Machine-learning estimates, not calculations

Q: What does estimated HSE06 give for a complex of Se replacing an O atom and Ti at a Hf site in monoclinic HfO2 (P21/c) (remark: shallow levels aren't counted)?
A: The energy of the 0/-1 transition above the valence band top is 3.83 eV.

Task: estimate the estimated HSE06 result for the Al_Si substitutional defect with an empty Si lattice site as its nearest neighbour in alpha-quartz SiO2 (P3221) (remark: shallow levels aren't counted).
Answer: E(-4/-5) − E_VBM 6.27 eV